Surrogate-model predictions

surrogate HSE06 predicts that the C_N-N_i complex in wurtzite GaN has a binding energy at E_F = mid-gap of 1.38 eV.

ML-HSE06 predicts that Be on the Si site paired with substitutional Pd on the Si sublattice in 4H-SiC (P63mc) has a fixed-charge binding energy (q = 0) of 0.84 eV.